| Crystal | Theory | Remark | Mass density (ρ) [g cm⁻³] |
|---|---|---|---|
| non-crystalline Ni-B-Fe (39 at.% B and 17 at.% Fe, balance Ni) | ML-r2SCAN | a learned potential made the glass | 7.46 |
| amorphous Hf63Ta20Zr12Al5 oxide | ML-r2SCAN+rVV10 | a learned potential made the glass | 8.50 |
| zirconium zinc oxide glass (Zr0.62Zn0.38O1.62) | ML-r2SCAN+rVV10 | a learned potential made the glass | 5.55 |
| As-Se-Ge-Te glass (21 at.% Se, 15 at.% Ge and 14 at.% Te, balance As) | ML-r2SCAN+rVV10 | a learned potential made the glass | 4.81 |
| Ge-Te-Si-Se glass (29 at.% Te, 12 at.% Si and 8 at.% Se, balance Ge) | ML-r2SCAN+rVV10 | a learned potential made the glass | 5.00 |
| amorphous Co83Hf11B6 | ML-r2SCAN | a learned potential made the glass | 9.90 |
| amorphous S53Si25Ca11Ti11 oxide | ML-r2SCAN+rVV10 | a learned potential made the glass | 2.82 |
| non-crystalline Co-Y-Fe (11 at.% Y and 11 at.% Fe, balance Co) | ML-r2SCAN | a learned potential made the glass | 7.89 |